Rough figures, taken from calculations and perturbed at random

compound & symmetry & system & theory & remark & complex binding energy (energy released on pairing) for Fermi level at the valence band maximum [eV] \\
\hline
ZnGaInO$_4$ & #10 & pair made of interstitial F and N at the O position (F$_{\mathrm{i}}$–N$_{\mathrm{O}}$), an ordered alloy & approximate HSE & N_O–F_i(+2) can rearrange into a lower defect; N_O–F_i can rearrange into a lower defect; N_O(+5) may not be converged; F_i can rearrange into a lower defect & -1.77 \\